Neural-network predictions for materials that may not exist.

| crystal | space group | case | functional | remark | result |
|---|---|---|---|---|---|
| NaO7P2Y | P21 | - | ML-r2SCAN | - | electron effective mass m* 0.57 m₀ |
| amorphous B31P13C23H33 (mass density 2.239 g cm⁻³) | - | - | ML-r2SCAN | a learned potential made the glass | static dielectric constant ε0 10.1 |
| 1L PtSe2 on a NbS2 electrode | - | - | ML-r²SCAN+rVV10 | - | ideal work of separation (unrelaxed) 0.32 J/m2 |
| BiRuSe | P21/c | N_{Se}, in the growth that favours it most | ML-r²SCAN with HSE06 band edges | further charges may be stable | midgap formation energy 3.52 eV |
| MoO3 | Pc | at 300 K | ML-r2SCAN | - | lattice thermal conductivity κl in the absence of isotopic disorder 4.5 W/(m·K) |
| InO10TaTi2Zn2 | Pbcm | - | ML-r2SCAN | - | mh* 3.07 m₀ |
| amorphous Ba45Hf33N11O11 (mass density 2.318 g cm⁻³) | - | - | ML-r²SCAN+rVV10 | a learned potential made the glass | per-atom formation energy -0.67 eV per atom |
| GeSn3Zr5 | P63/mcm | - | ML-r2SCAN | - | ΔHf -0.76 eV per atom |
| CdBi2Ta2O9 | Cmc21 | - | ML-r2SCAN | - | mh* 4.3 m₀ |
| amorphous Ga12Ge32Sb4Se52 | - | - | ML-r²SCAN+rVV10 | a learned potential made the glass | per-atom formation energy -0.24 eV per atom |
| Cu4RbS4(10-11) surface | P-3m1 | - | ML-r2SCAN | - | E_vac − EF 4.27 eV |
| InLiTe2 | I-42d | - | ML-r²SCAN+rVV10 | - | mean linear CTE at 300 K 9.5 ppm/°C |
| CP2S6 | R3 | - | ML-r²SCAN+rVV10 | - | electron effective mass m* 1.44 m₀ |
| amorphous SiO2/HfO2 with a mixed-oxide dipole layer (75% Ho, 25% Ac) | - | - | ML-r2SCAN | a learned potential made the glass; this method failed a lab check; the HfO2 is largely crystalline | ΔVT -0.411 V |
| Sc2TcCu | Pmma | - | ML-r2SCAN | - | ΔHf -0.28 eV per atom |
| C4H12BKO12Ba | P1 | - | ML-r²SCAN and r²SCAN+rVV10 | - | high-frequency dielectric constant ε∞ 2.37 |
| BeO(10-10) (P63mc)/RuAs2(010) (Pnnm) heterojunction, coincidence cell 2 | - | - | ML-r²SCAN+rVV10 with HSE06 band edges | - | barrier height for holes going from BeO to RuAs2 -2.83 eV |
| Ca4GeZn3 | R-3m | - | ML-r2SCAN | - | bulk modulus B0 39.8 GPa |
| Bi3Ga4Sn(11-20) surface | P63/mmc | - | ML-RPBE | - | RPBE adsorption energy of OH -0.04 eV |
| Ba2Sc2Se5 | C2/c | - | ML-r2SCAN | - | mean κ_lat at 300 K with no phonon–isotope scattering (r2SCAN phonon BTE) 1.07 W/(m·K) |
| IrLa2/Ge(100) interface | - | - | ML-r2SCAN | - | interface energy per unit area -0.87 J/m2 |
| Cu3Na3Sb2 | R-3m | N_{Sb}, in the growth that favours it most | ML-r²SCAN+rVV10 with HSE06 band edges | further charges may be stable | midgap formation energy 2.62 eV |
| Na3Sc(BO3)2 | Pnnm | - | ML-r²SCAN0 | without LO-TO splitting | highest optical phonon frequency at Γ 1398 cm^-1 |
| crystalline Mn gate electrode on HfSiO4, with 2 O/nm² at the interface | - | - | ML-r2SCAN | a learned potential made the glass | work of separation W_sep without relaxation 1.52 J/m2 |
| AlLu3O6 | Cmc21 | - | ML-r²SCAN+rVV10 | - | mh* 2.08 m₀ |
| film of Os(0001) on KCl(110) | - | - | ML-r²SCAN+rVV10 with HSE06 band edges | - | φBn 2.87 eV |
| O3Se | P42/mbc | - | ML-r2SCAN | - | ΔHf -0.39 eV per atom |
| amorphous In28Ge10S48Se14 | - | - | ML-r²SCAN with HSE06's shift | a learned potential made the glass; this method failed a lab check | estimated optical band gap (Tauc) 1.78 eV |
| Ag2Ga4Mg5Pd5 | P63/m | - | ML-HSE06 | - | estimated E_gap 0.00 eV |
| Hf5O11Sr(010) surface | Pnma | from the bulk band edges | ML-r2SCAN | - | ionisation energy 6.62 eV |
| Be3Se4Zn | P-43m | N_{Se} | ML-r²SCAN with HSE06 band edges | further charges may be stable | (0/1-) thermodynamic transition level above the valence band edge 0.20 eV |
| B4K2Mg5N8 | C2/c | - | ML-r2SCAN | - | mean κ_lat at 300 K with no phonon–isotope scattering (r2SCAN phonon BTE) 2.99 W/(m·K) |